Surrogate-model predictions

formula & space group & system & theory & result \\
\hline
wurtzite AlN & - & 1NN complex of Be at a site normally held by Al with substitutional Ga on the N site & ML-estimated HSE06 & neutral binding energy 2.99 eV \\
wurtzite ZnO & - & Ba on Zn's site next to a vacancy of O & ML-estimated HSE06 & charge-conserving binding energy for Ba_Zn(0) + v_O(+2) → Ba_Zn–v_O(+2) 0.9 eV \\
cubic InP & F-43m & one W atom in place of a host In atom next to substitutional C on the In site & surrogate HSE06 & Fermi-level-dependent binding energy at the conduction band's bottom 0.75 eV \\
4H-SiC & - & nearest-neighbor pair of substitutional nitrogen on the carbon sublattice and a Lu_Si substitution & estimated HSE06 & binding energy at E_F = the conduction band's bottom 1.53 eV \\
2H-WSe2 & P63/mmc & O on the Se sublattice adjacent to substitutional Ca on the W site & surrogate HSE06 & binding energy, neutral complex from neutral partners 1.1 eV \\
monoclinic Ga2O3 & - & complex of titanium at a gallium site and an extra, interstitial nickel atom & surrogate HSE06 & binding energy (positive if they attract) (Fermi level at the host's own trapped hole's level) -0.86 eV \\
m-HfO2 & - & Cd on Hf's site next to F on O's site & ML-predicted HSE06 & binding energy (attraction positive) for Cd_Hf(-2) + F_O(-1) → Cd_Hf–F_O(-3) 0.79 eV \\
α-quartz SiO2 & P3221 & Y_Si-Na_i pair & ML-predicted HSE06 & reaction energy gain for Y_Si(+1) + Na_i(+1) → Y_Si–Na_i(+2) 0.02 eV \\
α-Al2O3 & - & Fe at a site normally held by Al immediately neighbouring the Be-on-Al substitution & ML-estimated HSE06 & Fermi-level-dependent binding energy at the conduction band's bottom -0.73 eV \\
c-In2O3 & - & nearest-neighbor pair of a Hf atom occupying an In site and a Cl_O substitution & surrogate HSE06 & energy lowering upon pairing, Cl_O(+1) + Hf_In(+1) → Cl_O–Hf_In(+2) -0.63 eV \\
monoclinic ZrO2 & P21/c & complex of a La_Zr substitution and the Zr vacancy & surrogate HSE06 & binding energy (positive if they attract) (La_Zr(-1) + v_Zr(-4) → La_Zr–v_Zr(-5)) -0.16 eV \\
hexagonal BN & - & V_B-F_i pair & ML-HSE06 & binding energy at E_F = mid-gap 2.11 eV \\